monoclinic TaAs2(20-1) deposited on tetragonal WO3(001)
functional: ML-r2SCAN+rVV10
remark: this method failed a lab check
work of separation: 0.67 J/m²